ML estimates for possibly hypothetical materials (not calculations):

| Compound | Space group | System | Theory | Remark | Result |
|---|---|---|---|---|---|
| Ba2Nb2O7 | C2/m, #12 | - | ML-DFT (r2SCAN) | - | static relative permittivity 8.5 |
| Ti2Cu3 deposited on 4H-SiC(000-1) | - | - | ML-r2SCAN with HSE06 band edges | this method failed a lab check | n-type Schottky barrier height 1.17 eV |
| Ge | R-3m, #166 | dilute-limit S incorporation | ML-r2SCAN+rVV10 | - | solution energy relative to the elemental solute 0.41 eV |
| CuInMnRh | F-43m, #216 | interchange of one Rh atom and one Cu atom, charge: 0 | ML-DFT (r2SCAN) | - | E_f (close antisite pair) 0.21 eV |
| Ba2OTe(001) with a CaAg(111) overlayer | - | - | ML-r2SCAN+rVV10 with HSE06 band edges | this method failed a lab check | n-type Schottky barrier height 0.12 eV |
| ZnSi3P2 | Cmc21 | temperature: 300 | ML-DFT (r2SCAN) | - | isotropic average of the lattice thermal conductivity tensor at 300 K without isotopic disorder (phonon Boltzmann equation, r2SCAN meta-GGA) 29.4 W/m-K |
| AgPS | Pnma, #62 | point defect O_S, growth conditions most conducive to defect formation | ML-r2SCAN with HSE06 band edges | further charges may be stable | E_form (EF at midgap) 0.70 eV |
| HfCuTe4Pd2 | R3m | - | ML-r2SCAN+rVV10 | - | predicted band gap Eg 0.00 eV |